Approximate values: calculated results with some random noise added.

The approximate DFT-r2SCAN functional places the migration energy (Em) for three-dimensional transport for He migration by the interstitial mechanism in W (Im-3m, bcc) at 0.46 eV.
Approximate DFT-r2SCAN migration energy (Em) for three-dimensional transport for interstitial In diffusion in CdTe (charge state +3) (remark: In r2SCAN a form with the displaced host atom further from the guest, or the host further rearranged, lies up to 0.6 eV below the lowest compact form): about 0.88 eV.
[approximate DFT-r2SCAN] The migration energy (Em) for three-dimensional transport for diffusion of Ge-site Si via Ge vacancies in Ge (charge state -2, unpaired electrons: 2) (remark: The lowest form has the vacancy as far from the guest as the definition allows, so they may repel, and be kept together only by the definition; At the lowest form or the saddle a carrier is only weakly bound, and spreads over much of the supercell; If the spin changes on the way, to 0 unpaired electrons, the barrier in r2SCAN could be as low as 0.39 eV; If the spin changes on the way, to 0 unpaired electrons, the barrier in HSE06 could be as low as 0.41 eV) is about 0.08 eV.
Modelling interstitial H diffusion in rhombohedral YOF (R3̄m, charge state +1) with approximate DFT-HSE06, one finds that the barrier to migration along the (0 0 1) plane is 0.4 eV.
For He migration by the interstitial mechanism in Nb (Im-3m, bcc), approximate DFT-r2SCAN gives the migration energy (Em) for three-dimensional transport as 0.11 eV.
